formula, space group, functional, refractive index n (λ → ∞)
monoclinic H12 Mn1 N8 Se16, C2/c, ML-r²SCAN+rVV10 shifted to the HSE06 gap, 2.51
hexagonal Br4 H2 Sc1 Y1, P-6m2, ML-r²SCAN shifted to the HSE06 gap with spin–orbit coupling, 2.15
rhombohedral Al2 O7 Pb1 Sb2, R32, ML-r²SCAN shifted to the HSE06 gap, 1.90
rhombohedral In1 O6 Sr3 Y1, R-3c, ML-r²SCAN shifted to the HSE06 gap, 1.89
monoclinic In4 Te9 Zn3, C2, ML-r²SCAN+rVV10 shifted to the HSE06 gap, 2.94
monoclinic Al1 Ba2 F7, C2/c, ML-r²SCAN shifted to the HSE06 gap, 1.474
Sm2Ta3O8Se2, Pnnm, ML-r²SCAN shifted to the HSE06 gap, 2.42
orthorhombic Am3 Bi1 O6, Cmc2_1, ML-r²SCAN shifted to the HSE06 gap, 2.38
monoclinic C2H12WN6O4, P2_1/m, ML-r²SCAN+rVV10 shifted to the HSE06 gap, 1.70
monoclinic Li2 O4 Si1 Sr1, Pm, ML-r²SCAN shifted to the HSE06 gap, 1.65
monoclinic Ba3 Cl3 N1, C2/m, ML-r²SCAN+rVV10 shifted to the HSE06 gap, 1.89
KNaMn2Si4O12, C2/m, ML-r²SCAN+U shifted to the HSE06 gap, 1.67